Estimates for ideal, clean interfaces

At the ML-predicted r2SCAN+rVV10 level, CuAu(101) on top of SrO(110) (remark: this method failed a lab check: a work of adhesion's change between two substrates) shows an interface separation energy of 1.2 J/m2. According to ML-predicted r2SCAN+rVV10, Pb(111) on top of KCl(001) (remark: this method failed a lab check: a work of adhesion's change between two substrates) has an interface separation energy of 0.2 J/m2. According to ML-predicted r2SCAN+rVV10, a film of Mg$_{2}$Si(111) on InSb(111)A has a work of separation per unit area of 1 J/m2. At the ML-predicted r2SCAN+rVV10 level, a film of TaO$_{2}$(110) on ZrRu(100) shows a work of separation per unit area of 2.9 J/m2. At the ML-predicted r2SCAN+rVV10 level, a film of ThNi$_{2}$(0001) on InP(110) (remark: this method failed a lab check: work of separation) shows a work of separation per unit area of 3.1 J/m2. According to ML-predicted r2SCAN+rVV10, a film of Ti$_{5}$Se$_{4}$(100) on Ca$_{4}$P$_{2}$O(001) (remark: this method failed a lab check: work of separation) has a work of separation per unit area of 0.4 J/m2. According to ML-predicted r2SCAN+rVV10, a film of NbGa$_{3}$(101) on monoclinic ZrO$_{2}$(11$\bar{1}$) (remark: this method failed a lab check: work of separation) has a work of separation per unit area of 1 J/m2. At the ML-predicted r2SCAN+rVV10 level, R-3m Y2C(10-14) on P-6m2 WN(10-10) shows a work of separation per unit area of 2.5 J/m2. At the ML-predicted r2SCAN+rVV10 level, a film of LiPd(10$\bar{1}$0) on LaH$_{2}$(111) shows a work of separation per unit area of 2.5 J/m2. According to ML-predicted r2SCAN+rVV10, a film of Ba$_{2}$NF(0001) on RbDyS$_{2}$(0001) has a work of separation per unit area of 0.3 J/m2. At the ML-predicted r2SCAN+rVV10 level, a film of Cr$_{2}$AlC(0001) on MgI$_{2}$(0001) (remark: this method failed a lab check: work of separation) shows a work of separation per unit area of 0.2 J/m2. According to ML-predicted r2SCAN+rVV10, P63/mmc NiSb(10-10) on I41/amd BaCu2O2(100) (remark: this method failed a lab check: work of separation) has a work of separation per unit area of 0.9 J/m2.